Properties predicted by machine learning for real and hypothetical materials.

La-Ir compound La2Ir7 in R-3m, no. 166
functional: ML-DFT (r2SCAN)
interband ε2 (2 eV): 30.7

cobalt copper silicide Co12Cu2Si7 in P-6, no. 174
functional: ML-DFT (r2SCAN)
interband ε2 (2 eV): 18.9